Properties predicted by machine learning for materials that may not exist:

When Zn₂Pd₈Co in C2/m is calculated with ML-DFT (r2SCAN), the lead of parallel spins over the best other order is 4 meV per magnetic atom.
We ran ML-vdW-DF-cx on Ga₁₇ScCa₁₈Se₁₈O₂₇ in P3m1 and found that its density is 4.42 g/cm³.